Calculated results with some random noise added

| Compound | Symmetry | Case | Theory | Result |
|---|---|---|---|---|
| GaN | - | B_Ga bound to a nearest-neighbour Ga vacancy, q = -3, wurtzite | approximate r2SCAN | migration enthalpy (in all three dimensions) 2.52 eV |
| monoclinic HfO2 | P21/c | N on O's site next to N on O's site | approximate HSE06 | transition level above valence band (+2/+1) 2.93 eV |
| 4H-SiC | P63mc | O on C's site next to P on C's site | approximate HSE06 | neutral binding energy 1.36 eV |
| zinc-blende InP | F-43m | first-neighbour pair formed by the Be_In substitutional defect and Be occupying one In site | approximate HSE06 | binding energy (positive if they attract) (Fermi level at mid-gap) -0.26 eV |